# Estimates from a network trained on simulations

## Sr2ScGaO5 (C2/m, #12)
ML-DFT-r2SCAN results
hole effective mass mp*: 1.93 m_0

## Mg3Tl/a-ZrO2 stack, interfacial oxygen 7 nm⁻²
ML-DFT-r2SCAN results
remark: a learned potential made the glass
rigid work of separation: 3.63 J/m^2